Compound  Theory  Remark  Valence offset (film less substrate) [eV]
I-42d ZnSiAs2(100) on Fd-3m Si(110), fit 2  ML-r2SCAN+rVV10 with HSE06 band edges  -  -0.04
I4/m Ga2Te5(121) on Fm-3m Rb2O(111), fit 2  ML-r2SCAN+rVV10 with HSE06 band edges  -  -0.60
Fd-3m MgAl2O4(100) on Pa-3 SrN2O6(110)  ML-r2SCAN+rVV10 with HSE06 band edges  -  0.77
AlAs (110)/RbErS$_{2}$ (10-11)  ML-r2SCAN+rVV10 with HSE06 band edges  4f levels left out  0.94
BaSe$_{3}$ (100)/WSe$_{2}$ (0001), coincidence cell 2  ML-r2SCAN+rVV10 with HSE06 band edges  -  -0.78
Pm-3m LaAlO3(110) on R-3m RbErS2(0001)  ML-r2SCAN+rVV10 with HSE06 band edges  4f levels left out  -4.31
RbErS$_{2}$ (0001)/CeO$_{2}$ (111)  ML-r2SCAN+rVV10 with HSE06 band edges  4f levels left out  2.44
R-3m CuAlO2(01-12) on P4/nmm PbClF(001)  ML-r2SCAN+rVV10 with HSE06 band edges  -  2.44
SiO$_{2}$ (001) (P4$_{1}$2$_{1}$2)/VS$_{4}$ (11-1)  ML-r2SCAN+rVV10 with HSE06 band edges  -  -3.66
IrF$_{3}$ (10-14)/rhombohedral BaTiO$_{3}$ (11-20)  ML-r2SCAN+rVV10 with HSE06 band edges  -  1.41
CuPN$_{2}$ (110)/IrAs$_{3}$ (110)  ML-r2SCAN+rVV10 with HSE06 band edges  -  -1.51
Na$_{2}$S (110)/ZnSb (001)  ML-r2SCAN+rVV10 with HSE06 band edges  -  -2.48